silicon(001)–TaV$_{2}$ interface, with interfacial Al | ML-r2SCAN with HSE06 band edges (remark: this method failed a lab check) | Schottky barrier to the conduction band: 0.47 eV
zinc sulfide (001)–PtZn interface | ML-r2SCAN with HSE06 band edges (remark: this method failed a lab check) | Schottky barrier to the conduction band: 1.50 eV